compound	functional	remark	φBn [eV]
CdS(0001)–VPd₃ interface	ML-r2SCAN with HSE06 band edges	this method failed a lab check	0.11
GaSb(100)–ZrRu interface	ML-r2SCAN with HSE06 band edges	this method failed a lab check	0.33
AlGaN₂(000-1)–V interface	ML-r2SCAN with HSE06 band edges	this method failed a lab check	1.44
Y5Sn3 on 3C-SiC(001)	ML-r2SCAN with HSE06 band edges	this method failed a lab check	0.42
SiGe(100)–NbTe₂ interface	ML-r2SCAN with HSE06 band edges	this method failed a lab check	0.62
Er5Ga3 on F-terminated diamond(001)	ML-r2SCAN with HSE06 band edges	this method failed a lab check; 4f levels left out	0.35
HfIr3 on In2AsP(001)	ML-r2SCAN with HSE06 band edges	this method failed a lab check	0.02
Ge(100)–NiZn interface	ML-r2SCAN with HSE06 band edges	this method failed a lab check	0.53
ZnO(0001)–Pd₃Sn interface	ML-r2SCAN with HSE06 band edges	this method failed a lab check	0.20
InAlAs₂(001)–YNi₃ interface	ML-r2SCAN with HSE06 band edges	this method failed a lab check	0.20
β-Ga₂O₃(010)–TiAl₂ interface	ML-r2SCAN with HSE06 band edges	this method failed a lab check	0.07
O-terminated diamond(100)–ScIn₃ interface	ML-r2SCAN with HSE06 band edges	this method failed a lab check	3.54
O-terminated diamond(111)–ScPt₃ interface	ML-r2SCAN with HSE06 band edges	this method failed a lab check	4.13
H-terminated diamond(100)–Zr₅Si₃ interface	ML-r2SCAN with HSE06 band edges	this method failed a lab check	4.60
3C-SiC(100)–MoAl₅ interface	ML-r2SCAN with HSE06 band edges	this method failed a lab check	0.47
c-BN(110)–ZrIr₃ interface	ML-r2SCAN with HSE06 band edges	this method failed a lab check	3.03
N-terminated diamond(100)–NbRh interface	ML-r2SCAN with HSE06 band edges	this method failed a lab check	3.37
InAlP₂(001)–ZrZn₂ interface	ML-r2SCAN with HSE06 band edges	this method failed a lab check	0.98
LaC2 on InAs(001)	ML-r2SCAN with HSE06 band edges	this method failed a lab check	-0.71
Ge(110)–Fe₂As interface	ML-r2SCAN with HSE06 band edges	this method failed a lab check	0.52
4H-SiC(000-1)–RuO₂ interface	ML-r2SCAN with HSE06 band edges	this method failed a lab check	1.96
AlGaN₂(000-1)–VPt interface	ML-r2SCAN with HSE06 band edges	this method failed a lab check	1.97
Au2Pb on Ga2AsSb(001)	ML-r2SCAN with HSE06 band edges	this method failed a lab check	0.24
GaN(10-10)–W₂B interface	ML-r2SCAN with HSE06 band edges	this method failed a lab check	0.72
ErSb on O-terminated diamond(001)	ML-r2SCAN with HSE06 band edges	this method failed a lab check; 4f levels left out	3.42
VNi2Ga on ZnO(000-1)	ML-r2SCAN with HSE06 band edges	this method failed a lab check	0.02
SiGe(110)–YRh interface	ML-r2SCAN with HSE06 band edges	this method failed a lab check	0.58
Si(111)–HfRu interface	ML-r2SCAN with HSE06 band edges	this method failed a lab check	0.41
InGaAs₂(001)–TiAl₂ interface	ML-r2SCAN with HSE06 band edges	this method failed a lab check	-0.18
GaAs(110)–YIr interface	ML-r2SCAN with HSE06 band edges	this method failed a lab check	0.48
ZnO(10-10)–V₂AlC interface	ML-r2SCAN with HSE06 band edges	this method failed a lab check	-0.15
ZnSe(110)–Pt₃Sn interface	ML-r2SCAN with HSE06 band edges	this method failed a lab check	1.07